Crystal	Symmetry	Case	Functional	Remark	Result
Mn14FeGa	Cmmm	(061) surface	an ML model of the study of adsorption in HSE06 (starting from r2SCAN's structures)	-	ΔE_H* (HSE06) -0.8 eV
tetragonal PtNiCo₂N	P4/mmm, no. 123	-	ML-r2SCAN	-	estimated energy band gap 0.0 eV
monoclinic Sr$_{6}$P$_{2}$ON	C2/m, #12	(20-1) surface plane	ML-r2SCAN+rVV10	-	surface energy per unit area 0.6 J/m2
Fd-3m SrPd2(110) on I41/amd ZrSnO4(101)	-	-	ML-r2SCAN+rVV10	this method failed a lab check	W$_{sep}$ 2.0 J/m2
triclinic ordered Li$_{2}$Ge$_{1.5}$Si$_{0.5}$O$_{5}$	P1, #1	(30-1) surface plane, from the bulk band edges	ML-HSE06	-	ionization energy 8.5 eV
tetragonal Mg$_{2}$MnO$_{4}$	P4$_{1}$22, #91	(110) surface plane, from the bulk band edges	ML-HSE06	-	ionization energy 7.0 eV
monoclinic La$_{6}$Ag$_{2}$ON	P2$_{1}$/c, #14	(11-1) surface plane	ML-r2SCAN+rVV10	-	surface energy per unit area 1.1 J/m2
BaAl4S7	Pmn21	N on S's site	ML-r2SCAN with HSE06 band edges	further charges may be stable	acceptor ionization energy (0/-) 1.0 eV
rhombohedral ZnAlPS	R3m, #160	-	ML-HSE06 with spin-orbit coupling where it matters, averaged at 300 K, over all directions	-	average hole effective mass (HSE06) 0.6 mₑ
CaTiO3	P-1	-	ML-r2SCAN+U	-	E$_{f}$ -3.4 eV atom⁻¹
hexagonal Ca$_{3}$InN$_{3}$	P6$_{3}$/mmc, #194	-	ML-r2SCAN	-	E$_{f}$ -0.7 eV atom⁻¹
rhombohedral LaFeNi$_{2}$	R-3m, #166	-	ML-r2SCAN	-	ω$_{p}$ 2.7 eV
monoclinic Ni$_{2}$ReGe	P2$_{1}$/m, #11	-	ML-r2SCAN	-	ω$_{p}$ 3.5 eV
In (101)/CuAl2-structured Ta$_{2}$Si (112) interface	-	-	ML-r2SCAN+rVV10	this method failed a lab check	W$_{sep}$ 2.4 J/m2
tetragonal SrCr$_{5}$As$_{3}$O$_{16}$	P4$_{2}$/m, #84	-	ML-r2SCAN+U	-	bulk modulus 170 GPa
monoclinic HoP$_{5}$O$_{14}$	C2/c, #15	-	ML-r2SCAN	-	E$_{f}$ -2.5 eV atom⁻¹
cubic Ag$_{6}$S$_{2}$ClO$_{8}$F	P-43m, #215	-	ML-r2SCAN+U	without LO-TO splitting	top zone-centre optical mode 1080 1/cm
triclinic Ba$_{3}$AlN$_{3}$	P-1, #2	nitrogen vacancy defect ($\mathrm{Vac_{N}}$)	ML-HSE06	further charges may be stable	acceptor ionization energy (0/-) 2.2 eV
orthorhombic K$_{3}$AgTe$_{2}$	Ibam, #72	temperature: 300	ML-r2SCAN	-	average lattice thermal conductivity κ$_{L}$ at 300 K without isotope scattering (Boltzmann transport equation, r2SCAN) 0.6 W/m·K
N-terminated diamond (110) covered by Ti$_{3}$SiC$_{2}$	-	-	ML-r2SCAN	-	specific interface energy γ$_{i}$ 2.6 J/m2
orthorhombic Sr$_{9}$In$_{2}$Te$_{3}$Au$_{3}$	Immm, #71	-	ML-r2SCAN	-	α$_{V}$/3 at 300 K 18 ppm/°C
tetragonal AgAl$_{2}$PSe$_{2}$	I-4m2, #119	substitutional strontium on the silver site ($\mathrm{Sr_{Ag}}$)	ML-r2SCAN+rVV10 with HSE06 band edges	further charges may be stable	charge-state transition level (+/0) referenced to the VBM 2.0 eV
BiIn4Sb3O16	P-1	-	ML-HSE06	-	estimated energy band gap 2.0 eV
HfN (100)/MgB$_{7}$ (011) interface	-	-	ML-r2SCAN+rVV10	this method failed a lab check	W$_{sep}$ 2.7 J/m2